Output of a DFT surrogate for possibly hypothetical materials (not calculations):

[ML-r2SCAN meta-GGA] La3Ni2Sn3 (Cmcm): density = 7.31 g cm⁻³